a-GeSiTeSe (atomic ratio Ge:Si:Te:Se = 8:10:38:44) by ML-r2SCAN+D3 (remark: a learned potential made the glass) -> estimated electronic gap not counting tail states 1.32 eV